At the ML model of the study of adsorption in HSE06+D4 (starting from r2SCAN's structures) level, the (001) surface of SnPt4As5Se2 (P21) shows a HSE06+D4 adsorption energy of hydrogen of -0.40 eV.

At the ML-DFT (r2SCAN) level, the (01-15) surface of Ca3SrGeSi (R-3m) shows an energy of carbon adsorption with the regularized-restored SCAN (r²SCAN) functional of 2.95 eV.

According to ML-BEEF-vdW, on RPBE's structures, the (0001) surface of Pt5V6 (P63/mmc) has a H adsorption energy (BEEF-vdW) of -0.57 eV.

At the ML model of the study of adsorption in HSE06+D4 (starting from r2SCAN's structures) level, the (130) surface of In2NiDy (Cmcm) shows a HSE06+D4 adsorption energy of hydrogen of -0.73 eV.

According to an ML model of the study of adsorption in HSE06+D4 (starting from r2SCAN's structures), the (121) surface of Na2GaS3 (I41/a) has a HSE06+D4 adsorption energy of oxygen of 1.52 eV.

At the ML model of the study of adsorption in HSE06 (starting from r2SCAN+rVV10's structures) level, the (100) surface of SrO (Fm-3m) shows an adsorption energy E_ads of S at the HSE06 level of 0.60 eV.

According to an ML model of the study of adsorption in HSE06 (starting from r2SCAN's structures), the (130) surface of Mo6Sn4LiRbSe16 (Pmc21) has an OH adsorption energy (HSE06) of -0.26 eV.

At the ML-RPBE level, the (01-15) surface of CuZnSeS (R3m) shows a RPBE-calculated nitrogen adsorption energy ΔE_N* of 1.82 eV.

At the ML-RPBE level, the (112) surface of Ir3Cu2Co3Al2Sc8 (Cm) shows a RPBE-calculated hydrogen adsorption energy ΔE_H* of -0.83 eV.

At the ML-RPBE level, the (101) surface of TlMgBa3 (Cmcm) shows a RPBE-calculated hydrogen adsorption energy ΔE_H* of -0.50 eV.

At the ML-RPBE level, the (110) surface of TcW5P12 (P4/mmm) shows a RPBE-calculated hydrogen adsorption energy ΔE_H* of -0.30 eV.

According to an ML model of the study of adsorption in HSE06 (starting from r2SCAN's structures), the (111) surface of AuZrGe2 (P4/mmm) has an adsorption energy E_ads of H at the HSE06 level of 0.09 eV.

According to ML-DFT (r2SCAN), the (110) surface of MgNi2Se4 (P42/mnm) has an energy of hydrogen adsorption with the regularized-restored SCAN (r²SCAN) functional of -0.16 eV.

At the ML-RPBE level, the (010) surface of Mo3BN5 (Cm) shows a ΔE_CO* (RPBE) of -1.65 eV.

At the ML model of the study of adsorption in HSE06 (starting from r2SCAN's structures) level, the (111) surface of Sn19Ag9Ti5Sb2As3 (Cmmm) shows an adsorption energy E_ads of H at the HSE06 level of -0.18 eV.

According to ML-DFT (r2SCAN), the (100) surface of VRh2Cu (Fm-3m) has an E_ads of H2O (r2SCAN) of -0.67 eV.

At the ML-RPBE level, the (111) surface of RhPd (Pm-3m) shows a ΔE_CH3* (RPBE) of 0.80 eV.

According to an ML model of the study of adsorption in HSE06 (starting from r2SCAN's structures), the (011) surface of TiAgF6 (P-1) has a CO adsorption energy (HSE06) of -0.21 eV.

According to an ML model of the study of adsorption in HSE06 (starting from r2SCAN's structures), the (001) surface of NiY3 (Pnma) has an adsorption energy E_ads of H at the HSE06 level of -1.17 eV.

According to ML-RPBE, the (001) surface of In2Ta5As (I4/mcm) has a RPBE-calculated hydrogen adsorption energy ΔE_H* of -0.92 eV.

At the ML model of the study of adsorption in HSE06 (starting from r2SCAN's structures) level, the (0001) surface of SnMg3Li2P4 (P-3m1) shows an adsorption energy E_ads of H at the HSE06 level of 0.30 eV.

According to ML-RPBE, the (331) surface of Ta3Zn3C (Fd-3m) has a ΔE_CO* (RPBE) of -2.50 eV.

At the ML model of the study of adsorption in HSE06 (starting from r2SCAN+rVV10's structures) level, the (110) surface of NiMgHo (Cmcm) shows an adsorption energy E_ads of O at the HSE06 level of -2.42 eV.

At the ML model of the study of adsorption in HSE06+D4 (starting from r2SCAN's structures) level, the (10-11) surface of Co2BaSb2O8 (R-3) shows a HSE06-D4 adsorption energy of H2O of -1.01 eV.